Ti3Al3O [P-31m] by ML-r²SCAN → bulk modulus K 135 GPa
Al4 Er1 Ni1 [P4mm, No. 99] by ML-r²SCAN → bulk modulus K 101 GPa
Hf2 Lu5 N5 [I4/mmm, No. 139] by ML-r²SCAN → bulk modulus K 160 GPa
Pd5AlSb [P4/mmm] by ML-r²SCAN → bulk modulus K 158 GPa